Compound, Symmetry, Theory, Bulk modulus (K) [GPa]
NaMg4Ni7Sb4, Fm-3m, ML-r²SCAN, 105
GaNaTe2, I4/mcm, ML-r²SCAN+rVV10, 25
InTeZr2, Cmcm, ML-r²SCAN+rVV10, 83
Al4GaO32V8Y3, P-3m1, ML-r²SCAN, 125
Si3SnY2, P6/mmm, ML-r²SCAN, 78
SiTe3, P4/mmm, ML-r²SCAN+rVV10, 56
Al2Ra3, P42/mnm, ML-r²SCAN, 18
Bi4S3F6, I-43d, ML-r²SCAN, 57
Y5Zr7, C2/m, ML-r²SCAN, 61
SrCa2BiN3, P-6, ML-r²SCAN, 58
K3O6Se2Tl, P-3, ML-r²SCAN, 27
GeLaSrZn, F-43m, ML-r²SCAN, 46
B6MgSc, P4/mmm, ML-r²SCAN, 165
CuInLa, P-43m, ML-r²SCAN, 63
AlC3Y3, Pmma, ML-r²SCAN, 88
Cl4Tl2Zn, Pmn21, ML-r²SCAN+rVV10, 19
GaHfNbZr, I-42m, ML-r²SCAN, 126
SnTe5AsH13C5, P-1, ML-r²SCAN+rVV10, 12
Ca4Cu3O9Ti, Cc, ML-r²SCAN, 122
Nb2LaIn, P4/mmm, ML-r²SCAN, 86
Bi3N, R3m, ML-r²SCAN+rVV10, 31
Au3IrGa2, P4/mmm, ML-r²SCAN, 154
Hf4TiGe5, I4/m, ML-r²SCAN, 130
AlGaCu4Te7, Im-3m, ML-r²SCAN+rVV10, 61
Ca5Rh2Sb, I4/mcm, ML-r²SCAN, 42
Au7Sb3, Cmmm, ML-r²SCAN+rVV10, 103
GeMnMoTi, R-3m, ML-r²SCAN, 152
Cr2CuMgO8, P-1, ML-r²SCAN, 63
Pd4Pt4VZr5, P-6m2, ML-r²SCAN, 174
HfZr2YPt2Al3, Amm2, ML-r²SCAN, 136
YHfSb, Imm2, ML-r²SCAN, 87
BaNbO8P2, C2/m, ML-r²SCAN, 56